Al4CaON4 (R3m, rhombohedral), Cl incorporated on the O sublattice, in the growth that favours it most | ML-r²SCAN with HSE06 band edges (remark: further charges may be stable) | E_form (E_F at midgap): 1.49 eV
IrBa3O5 (P4bm, tetragonal), antisite Ir on the Ba sublattice, in the growth that favours it most | ML-r²SCAN with HSE06 band edges (remark: further charges may be stable) | E_form (E_F at midgap): 2.75 eV
AlN (P6_3mc, hexagonal), Pd incorporated on the N sublattice, in the growth that favours it most | ML-r²SCAN with HSE06 band edges (remark: further charges may be stable) | E_form (E_F at midgap): 5.52 eV
Al2SrAs2 (P2/m, monoclinic), P incorporated on the As sublattice, in the growth that favours it most | ML-r²SCAN with HSE06 band edges (remark: further charges may be stable) | E_form (E_F at midgap): 0.09 eV
Ir3BiS6 (P-31c, trigonal), Mg incorporated on the Bi sublattice, in the growth that favours it most | ML-r²SCAN+rVV10 with HSE06 band edges (remark: further charges may be stable) | E_form (E_F at midgap): 0.30 eV
Ti2CaMgO6 (Pmc2_1, orthorhombic), Ti vacancy, in the growth that favours it most | ML-r²SCAN with HSE06 band edges (remark: further charges may be stable) | E_form (E_F at midgap): 3.86 eV
ScGe3Te6 (P-1, triclinic), Sc vacancy, in the growth that favours it most | ML-r²SCAN+rVV10 with HSE06 band edges (remark: further charges may be stable) | E_form (E_F at midgap): 1.15 eV
SnCd2SiP4 (I-4, tetragonal), Fe incorporated on the Si sublattice | an ML model of the study of a defect (r²SCAN, against HSE06's band edges) (remark: further charges may be stable) | defect formation energy at mid-gap under the most favorable growth conditions: 1.61 eV